| Crystal | Space group | Theory | Result |
|---|---|---|---|
| Cd4Al6O13 | Iba2 | ML-HSE06 | estimated E_gap 3.37 eV |
| C₃CoLi₂Y₃ | P6mm, No. 183 | ML-r²SCAN | ω_p 1.40 eV |